{"formula": "Pr5Si2O8(SeO3)3F", "sg": "P-1", "case": "substitutional sulfur impurity at the fluorine site, in the growth that favours it most", "xc": "ML-r2SCAN with HSE06 band edges", "remark": "further charges may be stable", "formation energy with Fermi level in mid gap [eV]": 4.6}
{"formula": "La4N2S3", "sg": "C2/c", "case": "nitrogen interstitial", "xc": "ML-DD-RSH-CAM", "remark": "further charges may be stable", "transition level above valence band (0/-1) [eV]": 2.0}
{"formula": "amorphous 65Lu2O3·35B2O3", "xc": "ML-r2SCAN+rVV10", "remark": "a learned potential made the glass", "formation energy [eV/atom]": -3.4}
{"formula": "Sr2IrSi (strontium iridium silicide)", "sg": "R3m", "case": "(0001) slab", "xc": "ML-r²SCAN", "work function [eV]": 2.8}
{"formula": "amorphous Si59La33Al8 oxynitride with 34% N", "xc": "ML-r²SCAN", "remark": "a learned potential made the glass", "static dielectric constant": 13}
{"formula": "AlAs0.375Sb0.625/GaSb on In0.75Ga0.25P(001)", "xc": "ML-HSE06 + SOC", "remark": "this method failed a lab check", "hole barrier from the first layer into the second [eV]": -0.8}
{"formula": "intermetallic Ti4MnPd3", "sg": "P4/mmm", "xc": "ML-r²SCAN", "predicted band gap [eV]": 0.0}
{"formula": "amorphous Zr64Hf16Al12Si8 oxynitride with 44% N", "xc": "ML-r2SCAN+rVV10", "remark": "a learned potential made the glass", "Young's modulus [GPa]": 152}
{"formula": "Mg3Cr3O8", "sg": "R-3m", "xc": "ML-HSE06", "predicted band gap [eV]": 0.0}
{"formula": "Fm-3m La(110) on Imma SiB3(110)", "xc": "ML-r2SCAN+rVV10 with HSE06 band edges", "remark": "this method failed a lab check", "electron barrier [eV]": 0.7}
{"formula": "Zn2In2Te5", "sg": "C2", "xc": "ML-HSE06", "predicted band gap [eV]": 1.6}
{"formula": "Fm-3m ThN(111) on I41/amd Mo2N(001)", "xc": "ML-r2SCAN+rVV10", "remark": "this method failed a lab check", "work of separation [J/m²]": 3.3}
{"formula": "Y2PtGe2", "sg": "C2/m", "xc": "ML-r²SCAN", "formation energy [eV/atom]": -1.1}
{"formula": "Y4Zr3O12 (yttrium zirconium oxide)", "sg": "P-1", "xc": "ML-r²SCAN", "hole mass [m_e]": 6}
{"formula": "intermetallic Mg6Bi3Pb", "sg": "Ia-3", "xc": "ML-HSE06 with spin-orbit coupling", "predicted band gap [eV]": 0.0}
{"formula": "amorphous 91.9TiO2·5.4Nb2O5·2.7Bi2O3", "xc": "ML-r2SCAN+rVV10", "remark": "a learned potential made the glass", "formation energy [eV/atom]": -3.2}
{"formula": "Cr", "sg": "Im-3m", "case": "Ir in dilute solid solution", "xc": "ML-r²SCAN", "heat of solution from its element [eV]": 0.0}
{"formula": "amorphous Ca19Ag7S74", "xc": "ML-r2SCAN+rVV10", "remark": "a learned potential made the glass", "density [g/cm³]": 2.9}
{"formula": "Y4GaSe3 (yttrium gallium selenide)", "sg": "P63/mmc", "xc": "ML-r²SCAN", "bulk modulus [GPa]": 74}
{"formula": "Fe", "sg": "P63/mmc", "case": "Ag in dilute solid solution", "xc": "ML-r²SCAN", "heat of solution from its element [eV]": 1.5}
{"formula": "amorphous 59.5ZnO·19In2O3·21.4SiO2", "xc": "ML-r2SCAN+rVV10", "remark": "a learned potential made the glass", "formation energy [eV/atom]": -2.0}
{"formula": "ZrNbB4 (zirconium niobium boride)", "sg": "P6/mmm", "case": "(11-24) slab", "xc": "ML-r2SCAN+rVV10", "surface energy [J/m2]": 3.0}
{"formula": "amorphous Zn53Sb19S28", "xc": "ML-r2SCAN+rVV10", "remark": "a learned potential made the glass", "density [g/cm³]": 5.1}
{"formula": "Ra4Ta2O9 (radium tantalum oxide)", "sg": "P-3c1", "xc": "ML-r²SCAN", "static dielectric constant": 20}
{"formula": "Cs2NaFeF6", "sg": "Fm-3m", "case": "(111) surface, from the bulk band edges", "xc": "ML-r2SCAN+U", "ionization energy [eV]": 5.9}
{"formula": "amorphous Se72Al28 oxide", "xc": "an ML model of a learned potential", "density [g/cm³]": 3.4}
{"formula": "Zr5Si3/InP(110) Schottky contact", "xc": "ML-r²SCAN", "interface energy [J/m²]": -0.1}
{"formula": "GaNbC2 (gallium niobium carbide)", "sg": "R-3m", "xc": "ML-r2SCAN, quasi-harmonic to first order", "mean linear thermal expansion at 300 K by r2SCAN [10⁻⁶/K]": 10}
{"formula": "amorphous Si20As12Te68", "xc": "ML-r2SCAN+D3", "remark": "a learned potential made the glass", "formation energy [eV/atom]": 0.1}
{"formula": "intermetallic SrLa3Rh(012)", "sg": "Pmma", "xc": "ML-r²SCAN", "work function [eV]": 2.7}
{"formula": "La3Fe4Ni3As9 (lanthanum iron nickel arsenide)", "sg": "P1", "case": "(001) slab", "xc": "ML-r²SCAN", "work function [eV]": 4.3}
{"formula": "In0.125Al0.0625Ga0.8125Sb–AlSb heterointerface, (001) orientation, at the in-plane lattice constant of In0.375Al0.625Sb", "xc": "ML-HSE06 + SOC", "remark": "this method failed a lab check", "hole barrier from the first layer into the second [eV]": 0.4}